Machine-learning estimates, not calculations

* monoclinic HfO2 [P21/c], complex of substitutional B on the Hf sublattice and La on the Hf site: ML-HSE06 neutral-state association energy 1.98 eV